Machine-learning estimates for materials that may not exist (not first-principles results):

[ML-HSE06, of the electrons alone, at long wavelengths] SrCa2V2O8 (space group R-3): refractive index = 1.87
[ML-PBEsol+U] RuLaSbO6 (space group P312): refractive index = 2.37
[ML-hybrid DFT (HSE06)] ScLaO3 (space group P2_1/c): refractive index = 2.04
[ML-r²SCAN, of the electrons alone, at long wavelengths] ZrAg2Se3 (space group P1): refractive index = 3.28
[ML-DFT (r2SCAN)] MoZrO5 (space group P4/nmm): refractive index = 2.01
[ML-DFT (r2SCAN)] titanite (TiCaSiO5) (space group C2/c): refractive index = 2.03
[ML-DFT (r2SCAN)] Tm2O2CS2 (space group I-4): refractive index = 2.30
[ML-hybrid DFT (HSE06)] IrAsTe (space group P2_13): refractive index = 3.97
[ML-hybrid DFT (HSE06)] TlGaS2 (space group I4/mcm): refractive index = 2.64
[ML-r²SCAN, of the electrons alone, at long wavelengths] Hg4LiNa7Ge4O16 (space group P2_1/m): refractive index = 1.84
[ML-HSE06, on the structure from r²SCAN+U, of the electrons alone, at long wavelengths] AlBeLa3O7 (space group P6_3): refractive index = 1.95
[ML-hybrid DFT (HSE06)] WCaSrBaO6 (space group Cm): refractive index = 1.96
[ML-hybrid DFT (HSE06)] CdAg2GeSe4 (space group I-42m): refractive index = 2.71
[ML-r²SCAN and r²SCAN+rVV10] VS3 (space group P-421m): refractive index = 3.02
[ML-HSE06, on the structure from r²SCAN+U, of the electrons alone, at long wavelengths] In2CuO4 (space group I4_1/amd): refractive index = 2.07
[ML-hybrid DFT (HSE06)] Ba2NbO3N (space group Cmcm): refractive index = 2.30
[ML-r²SCANh, of the electrons alone, at long wavelengths] In2CaO4 (space group Fd-3m): refractive index = 1.87
[ML-DFT (r2SCAN)] Al5HfSrAs3S6 (space group R3): refractive index = 2.47
[ML-hybrid DFT (HSE06)] MnMg3S4 (space group P2_12_12_1): refractive index = 2.00
[ML-hybrid DFT (HSE06)] C5H6MnCl4N (space group Cc): refractive index = 1.660
[ML-hybrid DFT (HSE06)] WCoLaNaO6 (space group P2_1): refractive index = 2.10
[ML-hybrid DFT (HSE06)] RaCo2P2O8 (space group P2_1/c): refractive index = 1.659
[ML-hybrid DFT (HSE06)] Sn5P6O24 (space group R3): refractive index = 1.67
[ML-hybrid DFT (HSE06)] Ba7HfGa6O18 (space group R-3): refractive index = 1.84
[ML-DFT (r2SCAN)] BeCdS2 (space group Cm): refractive index = 2.31
[ML-HSE06, of the electrons alone, at long wavelengths] TaAlCa2N4 (space group I-4): refractive index = 2.20
[ML-DFT (r2SCAN)] HfYGd3O8 (space group P-1): refractive index = 2.04
[ML-DFT (r2SCAN)] SbB2O5H (space group P3_1): refractive index = 1.89
[ML-DFT (r2SCAN)] AlZr9N13 (space group Aem2): refractive index = 3.00
[ML-DFT (r2SCAN)] HgMg3Te4 (space group P-43m): refractive index = 2.50
[ML-r²SCAN+U and HSE06] NiSeO4 (space group P2_1/c): refractive index = 1.82
[ML-hybrid DFT (HSE06)] Ba10K2Si4O19 (space group P4/m): refractive index = 1.78